Wherever a method is named below, the value is a machine-learned estimate of what it would give, not a calculation or measurement. Some random noise has been added.

As for the nearest-neighbour configuration of Sc at an interstitial site and interstitial Zr in Sc2O3, the neutral-pair binding energy with ML-predicted HSE06 comes out at -0.8 eV.
The short answer is that the ML-predicted HSE06 binding energy (neutral pair relative to its separate neutral parts, positive if bound) for interstitial Pt immediately neighbouring N at a site normally held by O in rutile SnO2 is 3.28 eV.
If ML-predicted HSE06 is used for monolayer WSe2 containing an added Ta atom on top of the layer and one P atom in place of a host Se atom as nearest neighbours, the resulting binding energy (neutral pair relative to its separate neutral parts, positive if bound) is about 1.93 eV.
Our ML-predicted HSE06 estimate of the defect-pair binding energy (all species neutral, positive for attraction) for a defect pair in monoclinic ZrO2 with In on the Zr sublattice next to the Co-on-Zr substitution is 0.2 eV.
